Surrogate-model predictions for materials that may not exist.

monoclinic Rb₂NdPuTe₄ (#10) was studied in ML-r2SCAN+rVV10, where its hole mass equals 0.8 m_e.